Machine-learning estimates for real and hypothetical materials (not first-principles results)

1. P4/nmm SnO(001) covered by P-3m1 AgScSe2(10-10): ML-r²SCAN+rVV10 with HSE06 band edges hole barrier from AgScSe2 into SnO -0.54 eV
2. V3B2/AlP(001) Schottky contact: ML-r²SCAN with HSE06 band edges (remark: this method failed a lab check) n-type Schottky barrier height 0.64 eV
3. BaTi0.5Ge0.5O3/LaScO3 interface, strained to BaTi0.5Ge0.5O3 (001): an ML model of a dielectric-dependent hybrid with spin–orbit coupling (remark: this method failed a lab check) hole barrier from BaTi0.5Ge0.5O3 into LaScO3 0.03 eV
4. Sc2CO (001) (Pmmn, orthorhombic): ML-r²SCAN+rVV10 E_surf 1.37 J m-2